Estimates from a network trained on simulations for materials that may not exist (not calculations):

## AgCu2PSe4 (I-42m, No. 121), substitutional calcium impurity at the copper site
ML-HSE06 results
remark: further charges may be stable
E(0/+1) - E_VBM: 1.2 eV

## Bi2MnHfS6 (C2/m), S vacancy
ML-HSE06 results
remark: further charges may be stable
E(0/+1) - E_VBM: 1.3 eV

## TiGe3O8 (Immm, No. 71), substitutional fluorine impurity at the oxygen site
ML-r2SCAN with HSE06 band edges results
remark: further charges may be stable
E(0/+1) - E_VBM: 3.0 eV

## copper cadmium germanium sulfide (Pmn21, No. 31), substitutional aluminum impurity at the germanium site
ML-HSE06 results
remark: further charges may be stable
E(0/+1) - E_VBM: 0.0 eV

## Ga5P3Se3 (Pmm2), Gd on Ga's site
ML-DD-RSH-CAM results
remark: further charges may be stable; 4f levels left out
E(0/+1) - E_VBM: 0.1 eV

## K2CaCeO4 (P2/m, No. 10), oxygen vacancy
ML-DD-RSH-CAM results
remark: further charges may be stable
E(0/+1) - E_VBM: 4.6 eV

## lanthanum disilicate (P-1, No. 2), substitutional zirconium impurity at the lanthanum site
ML-HSE06 results
remark: further charges may be stable
E(0/+1) - E_VBM: 5.0 eV

## Mo2SeS3 (P3m1), Br on Se's site
ML-HSE06 results
remark: further charges may be stable
E(0/+1) - E_VBM: 1.1 eV

## Ru2Ge3 (Pbcn, No. 60), substitutional bismuth impurity at the germanium site
ML-HSE06 results
remark: further charges may be stable
E(0/+1) - E_VBM: 0.8 eV

## Ca5SeS4 (C2/m, No. 12), substitutional chlorine impurity at the sulfur site
ML-HSE06 results
remark: further charges may be stable
E(0/+1) - E_VBM: 3.2 eV

## nickel molybdate (C2/m, No. 12), antisite molybdenum on the nickel sublattice
ML-HSE06 results
remark: further charges may be stable
E(0/+1) - E_VBM: 3.5 eV

## Sr2ZnN2 (I4/mmm, No. 139), strontium interstitial
ML-r2SCAN with HSE06 band edges results
remark: further charges may be stable
E(0/+1) - E_VBM: 1.5 eV